Machine-learning estimates, not calculations

compound; symmetry; system; theory; remark; result
wurtzite GaN; P63mc; Fe_i–Li_Ga complex; ML-estimated HSE; shallow levels aren't counted; transition level ε(−/0) measured from the VBM 2.08 eV
4H-SiC; P63mc; B on Si's site next to interstitial F; ML-HSE; shallow levels aren't counted; transition level ε(2−/0) measured from the VBM 2.16 eV